Task: estimate the ML-r2SCAN result for Mn6C (Cmcm).
Answer: E_form 0.01 eV per atom

Q: What does ML-r2SCAN+rVV10 give for K3YBi2Se6 (C2/m)?
A: The E_form is -1.30 eV per atom.

Task: estimate the ML-r2SCAN result for La2NbFe2C4 (I-42m).
Answer: E_form -0.17 eV per atom

Task: estimate the ML-r2SCAN result for AgGaSnS4 (I-4).
Answer: E_form -0.54 eV per atom